Formula	Symmetry	System	Method	Remark	Result
RuC4O4	Ibam	Cl on O's site, in the growth that favours it most	ML-r2SCAN+rVV10 with HSE06 band edges	further charges may be stable	E_form (EF at midgap) 2.13 eV
tetragonal Cd₂SeS	P4̄m2	antisite S on the Cd sublattice, at the allowed chemical potentials that minimize its formation energy	ML-r2SCAN with HSE06 band edges	further charges may be stable	E_form (EF at midgap) 2.10 eV
orthorhombic BSF	Amm2	substitutional N impurity at the S site, at the allowed chemical potentials that minimize its formation energy	ML-r2SCAN with HSE06 band edges	further charges may be stable	E_form (EF at midgap) 2.30 eV
In2Ge2O7	Fd-3m	interstitial H	an ML model of the study of a defect (r2SCAN, against HSE06's band edges, with one trapped carrier's self-interaction removed)	further charges may be stable	formation energy of the defect with the Fermi level at mid-gap, under growth conditions that favour it -0.05 eV
tetragonal BaSr₄Bi₂O₈	I4/mmm	antisite Bi on the Ba sublattice, at the allowed chemical potentials that minimize its formation energy	ML-r2SCAN with HSE06 band edges	further charges may be stable	E_form (EF at midgap) 0.41 eV
rhombohedral Sc₆UO₁₂	R3̄	O interstitial, at the allowed chemical potentials that minimize its formation energy	ML-r2SCAN with HSE06 band edges	further charges may be stable	E_form (EF at midgap) 2.21 eV
monoclinic Sr₂AuP	P2₁/m	substitutional Rb impurity at the Sr site	an ML model of the study of a defect (r2SCAN+rVV10, against HSE06's band edges)	further charges may be stable	formation energy of the defect with the Fermi level at mid-gap, under growth conditions that favour it 0.99 eV
Sr2HfO4	P42/ncm	Al on Hf's site	an ML model of the study of a defect (r2SCAN, against HSE06's band edges, with one trapped carrier's self-interaction removed)	further charges may be stable	formation energy of the defect with the Fermi level at mid-gap, under growth conditions that favour it 0.06 eV
rhombohedral ZnSnO₃	R3̄	substitutional Al impurity at the Sn site, at the allowed chemical potentials that minimize its formation energy	ML-r2SCAN with HSE06 band edges	further charges may be stable	E_form (EF at midgap) 1.61 eV
CaZr2TeO8	Cmmm	F on O's site, in the growth that favours it most	ML-r2SCAN with HSE06 band edges	further charges may be stable	E_form (EF at midgap) 0.21 eV
triclinic Ba₁₁As₄Se₅	P1	antisite As on the Se sublattice, at the allowed chemical potentials that minimize its formation energy	ML-r2SCAN+rVV10 with HSE06 band edges	further charges may be stable	E_form (EF at midgap) 0.15 eV
monoclinic Cd₂ZnTe₃	Cc	substitutional Al impurity at the Cd site	an ML model of the study of a defect (r2SCAN+rVV10, against HSE06's band edges)	further charges may be stable	formation energy of the defect with the Fermi level at mid-gap, under growth conditions that favour it 0.05 eV
orthorhombic LaScS₃	Pnma	substitutional Mg impurity at the Sc site	an ML model of the study of a defect (r2SCAN, against HSE06's band edges)	further charges may be stable	formation energy of the defect with the Fermi level at mid-gap, under growth conditions that favour it 0.02 eV
orthorhombic Ca₂ThO₄	Pbam	Th interstitial, at the allowed chemical potentials that minimize its formation energy	ML-r2SCAN with HSE06 band edges	further charges may be stable	E_form (EF at midgap) 1.54 eV
BeGeS2	Fm-3m	Be vacancy, in the growth that favours it most	ML-r2SCAN with HSE06 band edges	further charges may be stable	E_form (EF at midgap) -0.50 eV
cubic Ge	Fd3̄m	H interstitial	an ML model of the study of a defect (r2SCAN, against HSE06's band edges)	further charges may be stable	formation energy of the defect with the Fermi level at mid-gap, under growth conditions that favour it 2.07 eV
orthorhombic ScOCl	Pmmn	substitutional Zr impurity at the Sc site, at the allowed chemical potentials that minimize its formation energy	ML-r2SCAN+rVV10 with HSE06 band edges	further charges may be stable	E_form (EF at midgap) -1.03 eV
orthorhombic ZnAlAsS	Pmn2₁	substitutional Li impurity at the Zn site	an ML model of the study of a defect (r2SCAN, against HSE06's band edges, with one trapped carrier's self-interaction removed)	further charges may be stable	formation energy of the defect with the Fermi level at mid-gap, under growth conditions that favour it 0.14 eV
Cd3Si2As4	C2/c	interstitial H, in the growth that favours it most	ML-r2SCAN+rVV10 with HSE06 band edges	further charges may be stable	E_form (EF at midgap) 1.32 eV
CaBi6V4O20	P-1	Mo on V's site, in the growth that favours it most	ML-r2SCAN with HSE06 band edges	further charges may be stable	E_form (EF at midgap) -0.53 eV
rhombohedral Sr₃(AsO₄)₂	R3̄m	substitutional Cl impurity at the O site, at the allowed chemical potentials that minimize its formation energy	ML-r2SCAN with HSE06 band edges	further charges may be stable	E_form (EF at midgap) 2.25 eV
orthorhombic Sr₂AgAsSeS₃	Pmn2₁	antisite Sr on the Ag sublattice, at the allowed chemical potentials that minimize its formation energy	ML-r2SCAN+rVV10 with HSE06 band edges	further charges may be stable	E_form (EF at midgap) 1.64 eV
monoclinic Sr₂NpPuO₆	P2₁/c	substitutional N impurity at the O site	an ML model of the study of a defect (r2SCAN, against HSE06's band edges)	further charges may be stable	formation energy of the defect with the Fermi level at mid-gap, under growth conditions that favour it 2.05 eV
cubic Sc₃Ga₅O₁₂	Ia3̄d	substitutional Pd impurity at the Sc site, at the allowed chemical potentials that minimize its formation energy	ML-r2SCAN with HSE06 band edges	further charges may be stable	E_form (EF at midgap) 1.66 eV